A machine-learned model estimated all of the following values to approximate the stated functional; they are not calculations or measurements. Some random noise has been added.

Applied to SiO$_2$(110) (rutile type) covered first with Si at a dose of 1.3e15 cm^-2 and then with Bi(0001) (remark: this method failed a lab check: a work of adhesion's change between two substrates), ML-r2SCAN+rVV10 gives the work of separation as about 0.6 J m-2.
When Au(111) deposited over C at a coverage of 1/4 ML on B-terminated rhenium diboride-structured ReB$_2$(0001) (remark: not checked against measurements) is treated with ML-r2SCAN meta-GGA, the film-substrate work of separation (including relaxation, with the impurity remaining on the surface where it is more stable) is about 0.4 J m-2.
The ML-r2SCAN+rVV10 film-substrate work of separation (including relaxation, with the impurity remaining on the surface where it is more stable) for the Pb(111)/rock salt-structured NaCl(110) stack with H at an areal density of 1.8 nm^-2 between the layers (remark: this method failed a lab check: a work of adhesion's change between two substrates) is 0.4 J m-2.
In the case of Hf-terminated orthorhombic perovskite-structured SrHfO$_3$(101) coated with Sn(100), with Cr at a coverage of 1 ML at the boundary (remark: this method failed a lab check: a work of adhesion's change between two substrates), the impurity-modified work of separation from ML-r2SCAN+rVV10 is 1.5 J m-2.
For a system consisting of a film of Pb(111) on Ti-terminated Mn5Si3-structured Ti$_5$Si$_3$(10$\bar{1}$1) with Si at a dose of 1.1e15 cm^-2 at the interface (remark: this method has passed no lab check, and failed one on pairs that react), the ML-r2SCAN+rVV10 work of separation after relaxation is 1.2 J m-2.
We consider Ag(001) deposited over S impurities at 3.8e14 cm⁻² on SiO$_2$(111) (α-cristobalite type) (remark: this method failed a lab check: a work of adhesion's change between two substrates), for which the ML-r2SCAN+rVV10 work of separation after relaxation is 0.71 J m-2.
ML-r2SCAN meta-GGA relaxed separation work for a layer of Pt(111) on a substrate of orthorhombic perovskite-structured LaInO$_3$(001) with S at a dose of 2.1e14 cm^-2 sandwiched between them (remark: not checked against measurements): about 0.70 J m-2.
According to ML-r2SCAN meta-GGA, the work of adhesion (energy per area to part the interface into relaxed surfaces, leaving the impurity where the energy is lower) for Fe(110) in contact with Al-terminated γ-LiAlO2-structured LiAlO$_2$(101) across an interface containing a sheet density of 1.2e15 Mn atoms per cm² (remark: not checked against measurements) equals about 1.7 J m-2.
At the ML-r2SCAN+rVV10 level, the work of separation after relaxation for the Cu$_3$Au(111)/rutile-structured IrO$_2$(101) interface after the addition of 3.1e14 H atoms per square centimetre (remark: this method has passed no lab check, and failed one on pairs that react) is 1.9 J m-2.
If ML-r2SCAN+rVV10 is used for Cd(0001) on HfO$_2$(001) (baddeleyite type) with 7.6e14 H atoms per square centimetre where the two meet (remark: this method failed a lab check: a work of adhesion's change between two substrates), the resulting relaxed work of separation (impurity left on the energetically preferred surface) is 0.3 J m-2.
For a layer of Co(0001) on a substrate of SiO$_2$(0001) (quartz type) with 13.0 atoms of N per square nanometre sandwiched between them (remark: not checked against measurements), ML-r2SCAN meta-GGA gives the work of separation as 0.04 J m-2.
For In(101) on fluorite-structured NiSi$_2$(110) with O at an areal density of 4.9 nm^-2 trapped beneath the film (remark: not checked against measurements), the ML-r2SCAN meta-GGA work of separation is about 0.50 J m-2.
For the interfacial work of separation of the interface between Fe(110) and Pd-terminated delafossite-structured PdCoO$_2$(0001) containing 5.8 atoms of B per square nanometre (remark: this method has passed no lab check, and failed one on pairs that react), ML-r2SCAN+rVV10 yields 5.4 J m-2.
Applied to a layer of Ce(111) on a substrate of delafossite-structured PtCoO$_2$(11$\bar{2}$0) with C at a dose of 1.0e15 cm^-2 sandwiched between them (remark: this method has passed no lab check, and failed one on pairs that react), ML-r2SCAN+rVV10 gives the relaxed work of separation (impurity left on the energetically preferred surface) as 2.3 J m-2.
